Surrogate-model predictions

ML-predicted HSE06 gives a complex of B in place of one Zr atom and Mo on the Zr site in monoclinic ZrO2 a binding energy (attraction positive) for B_Zr(0) + Mo_Zr(+2) → B_Zr–Mo_Zr(+2) of 0.56 eV.

estimated HSE06 gives one Ti atom in place of a host Al atom and one Sr atom in place of a host Al atom side by side in α-Al2O3 in R-3c a binding energy for E_F pinned at the conduction band's bottom of -0.31 eV.